Key facts about Ba4.95Sr0.05Nb2Ta2O15
• ML-estimated static relative permittivity: 37
Key facts about ZnAl$_{0.8}$Ga$_{1.2}$O$_4$
• ML-estimated energy gap: 5.2 eV
Key facts about O14S3Sr3Ti
• ML-estimated enthalpy of formation: -2.49 eV per atom
Key facts about RbS$_3$
• ML-estimated linear thermal expansion coefficient: 41.8 10⁻⁶/K